Surrogate-model predictions

estimated HSE06 hybrid DFT run on zinc-blende SiGe (F-43m), Fe on Ge's site next to Ga on Si's site, an ordered alloy finished: binding energy of the complex (energy cost of separating the pair) for Fe_Ge (q = +1) + Ga_Si (q = -1) -> (Fe_Ge–Ga_Si) (q = 0) = 0.56 eV
ML-HSE06 hybrid DFT run on alpha-quartz silica, C-Lu pair (C_O–Lu_Si) finished: binding energy of the complex (energy cost of separating the pair) for E_F at the VBM = 5.08 eV